monoclinic InMo$_{3}$Cl$_{12}$ (indium molybdenum chloride) in P2$_{1}$/c, #14, (10-1) surface plane / ML-r²SCAN / ionization potential (IP) 6.6 eV
Ga$_{0.1875}$In$_{0.8125}$As/In$_{0.625}$Ga$_{0.375}$As$_{0.8125}$P$_{0.1875}$ interface, coherently strained to (001)-oriented In$_{0.125}$Ga$_{0.875}$As / ML-HSE06+SOC (remark: this method failed a lab check) / valence band offset ΔE$_{v}$ (positive if lower in In$_{0.625}$Ga$_{0.375}$As$_{0.8125}$P$_{0.1875}$) 0.2 eV